## P63/mmc GaSe(0001) on Pnma LaBO3(011)
ML-r2SCAN+rVV10 results
remark: this method failed a lab check
work of separation per unit area: 0.3 J m-2

## MgTi2O5(110) (Cmcm) covered by NdB6(111) (Pm-3m)
ML-r2SCAN+rVV10 results
remark: this method failed a lab check
work of separation per unit area: 0.9 J m-2

## RbCl(100) (Fm-3m) covered by NdTe(100) (Fm-3m)
ML-r2SCAN+rVV10 results
remark: this method failed a lab check
work of separation per unit area: 0.3 J m-2

## Ta [Im-3m], dilute Ga solute
ML-r²SCAN results
ΔH_sol (elemental solute reference): -0.4 eV